Predictions of a model fitted to DFT for possibly hypothetical materials:

We ran ML-r²SCAN on NaPr2TaO6 (P21/c) and found that its bulk over shear modulus is 1.95. We ran ML-r²SCAN on YCu$_2$SnGe (I4mm, No. 107) and found that its bulk over shear modulus is 2.12. When Sr2Sc10Ni9Ag9As4 (Pmm2) is calculated with ML-r²SCAN, the bulk over shear modulus is 2.48. We ran ML-r²SCAN on Mn$_8$Ga$_4$CN$_3$ (P-3m1, No. 164) and found that its bulk over shear modulus is 1.42. We ran ML-r²SCAN on CaTa$_4$Fe$_5$ (P4/mmm, No. 123) and found that its bulk over shear modulus is 1.88. We ran ML-r²SCAN on CaCu2 (Imma) and found that its bulk over shear modulus is 2.37. When Ho$_2$Al$_2$CoNi (Pnma, No. 62) is calculated with ML-r²SCAN, the bulk over shear modulus is 2.07. When Sr12Sc2AgAu3O6 (P3m1) is calculated with ML-r²SCAN, the bulk over shear modulus is 2.40. When MgCaO$_2$ (Pmmn, No. 59) is calculated with ML-r²SCAN, the bulk over shear modulus is 1.47. We ran ML-r²SCAN+rVV10 on BaCaMgAsP (Cmc21) and found that its bulk over shear modulus is 1.53. When Co$_3$O$_2$F$_5$ (Immm, No. 71) is calculated with ML-r²SCAN+U, the bulk over shear modulus is 2.49. We ran ML-r²SCAN on SrNiGa3 (Cmcm) and found that its bulk over shear modulus is 1.67. We ran ML-r²SCAN on Cs$_7$Rb$_2$OTe (Cmcm, No. 63) and found that its bulk over shear modulus is 2.17. We ran ML-r²SCAN on Ta$_{16}$NbSn$_3$Ir$_4$ (F-43m, No. 216) and found that its bulk over shear modulus is 2.27. We ran ML-r²SCAN on Ni5Ga3 (Pbam) and found that its bulk over shear modulus is 2.63. We ran ML-r²SCAN on GaTiTaO$_6$ (P4$_2$nm, No. 102) and found that its bulk over shear modulus is 2.04. When AlCoCuSn (Imma, No. 74) is calculated with ML-r²SCAN, the bulk over shear modulus is 1.95. We ran ML-r²SCAN on Pt6CuGa (P4/mmm) and found that its bulk over shear modulus is 3.59. When La$_3$Zn$_4$SnGe (C2/m, No. 12) is calculated with ML-r²SCAN, the bulk over shear modulus is 1.68. We ran ML-r²SCAN on Sr2CaY6Mg2Sc (Cm) and found that its bulk over shear modulus is 1.73. When RbHf$_4$S$_8$ (R-3m, No. 166) is calculated with ML-r²SCAN+rVV10, the bulk over shear modulus is 1.53. When Gd$_2$NiPtO$_6$ (P2$_1$/c, No. 14) is calculated with ML-r²SCAN+U, the bulk over shear modulus is 2.70. We ran ML-r²SCAN on ScCo$_2$Si$_3$ (I4/mmm, No. 139) and found that its bulk over shear modulus is 1.93. We ran ML-r²SCAN+rVV10 on C10H9LiF3N3O3S (P-1) and found that its bulk over shear modulus is 2.52.